Ca2SiSe8O28 (space group R3, #146)
functional: ML-r2SCAN
electron band mass: 0.7 m_e

TaBr2F2 (space group Immm, #71)
functional: ML-r²SCAN+rVV10
electron band mass: 4 m_e

MgSn2O5 (space group Cmc2_1, #36)
functional: ML-r2SCAN
electron band mass: 0.3 m_e

Ba2Ca2As2Se (space group I4/mmm, #139)
functional: ML-r²SCAN+rVV10
electron band mass: 0.3 m_e

Al6Cu6Si3Te16Se3 (space group C2/m)
functional: ML-r2SCAN
electron band mass: 0.6 m_e

CsDy5S8 (space group C2/m)
functional: ML-r²SCAN+rVV10
electron band mass: 0.7 m_e

PbInIO6 (space group P312, #149)
functional: ML-HSE06 with spin-orbit coupling where it matters, over all directions
electron band mass: 0.5 m_e

cadmium chloride (CdCl2) (space group P4_2/mnm, #136)
functional: ML-r²SCAN+rVV10
electron band mass: 0.3 m_e

NpTlAgBr4Cl2 (space group P1, #1)
functional: ML-r²SCAN+U+rVV10
electron band mass: 23 m_e

C16H4Mo2S2F6 (space group P-1, #2)
functional: ML-r²SCAN+rVV10
electron band mass: 5 m_e

C15H11ClLiN3O4 (space group P-1, #2)
functional: ML-r²SCAN+rVV10
electron band mass: 8 m_e

Sr6Tm2Cu3Cl3O10 (space group R-3m, #166)
functional: ML-r2SCAN
electron band mass: 2.0 m_e